Machine-learning estimates, not calculations

ML-estimated HSE06 predicts that a La–vacancy defect pair (LaIn–VIn) in indium phosphide (InP) has a binding energy Eb for (La_In–Va_In)^3- from La_In^0 + Va_In^3- (isolated defects minus complex) of 0.27 eV. ML-HSE06 gives a Lu–N defect pair (LuHf–NO) in baddeleyite-type hafnium oxide a binding energy Eb for (Lu_Hf–N_O)^3+ from Lu_Hf^- + N_O^4+ (isolated defects minus complex) of 1.2 eV. ML-predicted HSE06 predicts that a F–Si defect pair (FO–SiZn) in zinc oxide (ZnO) has a binding energy Eb for (F_O–Si_Zn)^3+ from F_O^+ + Si_Zn^2+ (isolated defects minus complex) of -1.35 eV. surrogate HSE06 predicts that a Ca–Mg defect pair (CaGa–MgGa) in gallium arsenide (GaAs) has a binding energy Eb for (Ca_Ga–Mg_Ga)^- from Ca_Ga^- + Mg_Ga^- + h⁺ (isolated defects minus complex) of -0.01 eV. ML-HSE06 gives a Ba–H defect pair (Ba_Si–H_i) in 4H-silicon carbide in P63mc a binding energy Eb for (Ba_Si–H_i)^+ from Ba_Si^0 + H_i^+ (isolated defects minus complex) of 1.81 eV. ML-HSE06 gives a F–O defect pair (F_i–O_i) in low quartz (silica) a binding energy Eb for (F_i–O_i)^- from F_i^- + O_i^0 (isolated defects minus complex) of 0.91 eV. ML-HSE06 gives a Hf–Be defect pair (Hf_Sn–Be_i) in α-tin monoxide a binding energy Eb for EF = Ev + Eg/2 (isolated defects minus complex) of 0.18 eV. surrogate HSE06 predicts that a Cu–Ga defect pair (Cu_i–Ga_i) in gallium nitride (GaN) has a binding energy Eb for n-type limit, EF = Ec (isolated defects minus complex) of 1.66 eV. ML-predicted HSE06 predicts that Si on O's site next to interstitial F in bixbyite In2O3 in Ia-3 has a binding energy Eb for (Si_O–F_i)^3+ from Si_O^4+ + F_i^- (isolated defects minus complex) of 1.9 eV. ML-estimated HSE06 predicts that a Fe–La defect pair (FeAl–LaAl) in sapphire (alumina) has a binding energy Eb for n-type limit, EF = Ec (isolated defects minus complex) of 0.44 eV. estimated HSE06 predicts that Y on Ge's site next to Zn on Ge's site in alpha-quartz GeO2 in P3121 has a binding energy Eb for (Y_Ge–Zn_Ge)^0 from Y_Ge^0 + Zn_Ge^0 (isolated defects minus complex) of 1.75 eV. surrogate HSE06 predicts that B on Si's site next to Sn on Si's site in β-Si3N4 in P63/m has a binding energy Eb for (B_Si–Sn_Si)^0 from B_Si^0 + Sn_Si^0 (isolated defects minus complex) of 0.32 eV. estimated HSE06 predicts that Zn on La's site next to interstitial N in hexagonal La2O3 in P-3m1 has a binding energy Eb for (Zn_La–N_i)^0 from Zn_La^- + N_i^+ (isolated defects minus complex) of 0.92 eV. estimated HSE06 gives a Lu–N defect pair (LuHf–NO) in HZO (HfZrO4) in Pc (ordered alloy) a binding energy Eb for (Lu_Hf–N_O)^2+ from Lu_Hf^- + N_O^3+ (isolated defects minus complex) of 0.66 eV. ML-predicted HSE06 gives a P–Pd defect pair (PGe–PdGe) in zinc-blende SiGe (ordered alloy) a binding energy Eb for (P_Ge–Pd_Ge)^+ from P_Ge^+ + Pd_Ge^0 (isolated defects minus complex) of 0.18 eV.